Estimates for ideal, clean interfaces

{"compound": "cubic YSe(100)/β-K₂SO₄(001) interface", "method": "ML-estimated r2SCAN+rVV10", "remark": "this method failed a lab check: work of separation", "work per unit area to separate the interface into two free surfaces [J/m²]": 0.4}
{"compound": "Cd(0001)/Mg-terminated MgB₂(0001) stack", "method": "ML-estimated r2SCAN+rVV10", "remark": "this method has passed no lab check, and failed one on pairs that react", "reversible work per unit area to separate the interface into two free surfaces [J/m²]": 1.47}
{"compound": "Im-3m W(110) on I4/mmm SnF4(001)", "method": "ML-estimated r2SCAN+rVV10", "remark": "this method failed a lab check: work of separation", "work per unit area to separate the interface into two free surfaces [J/m²]": 0.94}
{"compound": "fcc Th(100)/Heusler Co₂FeGa(100) interface", "method": "ML-estimated r2SCAN+rVV10", "work per unit area to separate the interface into two free surfaces [J/m²]": 3.68}
{"compound": "P6222 NbGe2(10-10) on Fm-3m Li2S(110)", "method": "ML-estimated r2SCAN+rVV10", "remark": "this method failed a lab check: work of separation", "work per unit area to separate the interface into two free surfaces [J/m²]": 0.94}
{"compound": "cubic ScPt₃(111)/rock-salt CdO(100) interface", "method": "ML-estimated r2SCAN+rVV10", "remark": "this method failed a lab check: work of separation", "work per unit area to separate the interface into two free surfaces [J/m²]": 1.86}
{"compound": "P-6m2 LiPd(0001) on Fm-3m Au(100)", "method": "ML-estimated r2SCAN+rVV10", "work per unit area to separate the interface into two free surfaces [J/m²]": 2.84}
{"compound": "fcc Cu(111)/tetragonal Nb₅Se₄(110) interface", "method": "ML-estimated r2SCAN+rVV10", "work per unit area to separate the interface into two free surfaces [J/m²]": 1.71}
{"compound": "monoclinic HfTe₃(001)/hexagonal CdSe(112̄0) interface", "method": "ML-estimated r2SCAN+rVV10", "remark": "this method failed a lab check: work of separation", "work per unit area to separate the interface into two free surfaces [J/m²]": 0.24}
{"compound": "β-W(100)/tetragonal HfSiS(001) interface", "method": "ML-estimated r2SCAN+rVV10", "work per unit area to separate the interface into two free surfaces [J/m²]": 2.53}
{"compound": "Fddd TiGe2(010) on Fm-3m Mg2Ge(110)", "method": "ML-estimated r2SCAN+rVV10", "remark": "this method failed a lab check: work of separation", "work per unit area to separate the interface into two free surfaces [J/m²]": 1.4}
{"compound": "Fd-3m LaRu2(111) on I4/mcm Co2B(110)", "method": "ML-estimated r2SCAN+rVV10", "work per unit area to separate the interface into two free surfaces [J/m²]": 3.71}
{"compound": "cubic PdCu₃(110)/orthorhombic BaAg₂(121) interface", "method": "ML-estimated r2SCAN+rVV10", "work per unit area to separate the interface into two free surfaces [J/m²]": 2.29}
{"compound": "R32 Ni3Se2(10-11) on I-42d AgGaSe2(101)", "method": "ML-estimated r2SCAN+rVV10", "remark": "this method failed a lab check: work of separation", "work per unit area to separate the interface into two free surfaces [J/m²]": 0.6}
{"compound": "Pm-3m ThTe(111) on P63/mmc InSe(0001)", "method": "ML-estimated r2SCAN+rVV10", "remark": "this method failed a lab check: work of separation", "work per unit area to separate the interface into two free surfaces [J/m²]": 2.25}
{"compound": "Ba(110) on ReB2(11−20) (rhenium diboride structure)", "method": "ML-estimated r2SCAN+rVV10", "remark": "this method has passed no lab check, and failed one on pairs that react", "reversible work per unit area to separate the interface into two free surfaces [J/m²]": 2.4}
{"compound": "P21/c SrBiO3(011) on R-3 CaSnF6(01-12)", "method": "ML-estimated r2SCAN+rVV10", "work per unit area to separate the interface into two free surfaces [J/m²]": 0.69}
{"compound": "Pm-3m MgPd(110) on P-6m2 MoP(10-11)", "method": "ML-estimated r2SCAN+rVV10", "work per unit area to separate the interface into two free surfaces [J/m²]": 2.86}
{"compound": "cubic HfW₂(111)/hexagonal TaSi₂(0001) interface", "method": "ML-estimated r2SCAN+rVV10", "work per unit area to separate the interface into two free surfaces [J/m²]": 5.41}
{"compound": "Pbca HfO2(010) on R-3m NaN3(01-12)", "method": "ML-estimated r2SCAN+rVV10", "work per unit area to separate the interface into two free surfaces [J/m²]": 0.96}
{"compound": "cubic YZn(110)/tetragonal SrWO₄(101) interface", "method": "ML-estimated r2SCAN+rVV10", "remark": "this method failed a lab check: work of separation", "work per unit area to separate the interface into two free surfaces [J/m²]": 1.22}
{"compound": "tetragonal MoSi₂(110)/rhombohedral KNdTe₂(0001) interface", "method": "ML-estimated r2SCAN+rVV10", "remark": "this method failed a lab check: work of separation", "work per unit area to separate the interface into two free surfaces [J/m²]": 0.37}
{"compound": "fcc Pt(100)/tetragonal AgAlSe₂(103) interface", "method": "ML-estimated r2SCAN+rVV10", "remark": "this method failed a lab check: work of separation", "work per unit area to separate the interface into two free surfaces [J/m²]": 2.34}
{"compound": "tetragonal Cu₂ZnSiTe₄(110)/rhombohedral RbNdS₂(101̄4) interface", "method": "ML-estimated r2SCAN+rVV10", "work per unit area to separate the interface into two free surfaces [J/m²]": 0.46}
{"compound": "hexagonal Hf(0001)/hexagonal ZrB₂(112̄0) interface", "method": "ML-estimated r2SCAN+rVV10", "work per unit area to separate the interface into two free surfaces [J/m²]": 4.78}
{"compound": "antifluorite Rh₂P(111)/trigonal MgBe₂N₂(0001) interface", "method": "ML-estimated r2SCAN+rVV10", "remark": "this method failed a lab check: work of separation", "work per unit area to separate the interface into two free surfaces [J/m²]": 0.97}
{"compound": "W(110)/HfN(001) stack", "method": "ML-estimated r2SCAN+rVV10", "remark": "this method has passed no lab check, and failed one on pairs that react", "reversible work per unit area to separate the interface into two free surfaces [J/m²]": 3.83}
{"compound": "rhombohedral NaTlO₂(101̄4)/tetragonal Sr₂ZnN₂(001) interface", "method": "ML-estimated r2SCAN+rVV10", "work per unit area to separate the interface into two free surfaces [J/m²]": 0.88}
{"compound": "monoclinic Pd₅B₂(100)/cubic ZrRh₃(111) interface", "method": "ML-estimated r2SCAN+rVV10", "work per unit area to separate the interface into two free surfaces [J/m²]": 4.27}
{"compound": "Sb(0001)/Mg-terminated MgB₂(0001) stack", "method": "ML-estimated r2SCAN+rVV10", "remark": "this method has passed no lab check, and failed one on pairs that react", "reversible work per unit area to separate the interface into two free surfaces [J/m²]": 0.93}
{"compound": "orthorhombic YSi(010)/β-TeO₃(0001) interface", "method": "ML-estimated r2SCAN+rVV10", "remark": "this method failed a lab check: work of separation", "work per unit area to separate the interface into two free surfaces [J/m²]": 5.04}
{"compound": "hexagonal YB₂(101̄1)/B2 YAg(111) interface", "method": "ML-estimated r2SCAN+rVV10", "work per unit area to separate the interface into two free surfaces [J/m²]": 2.13}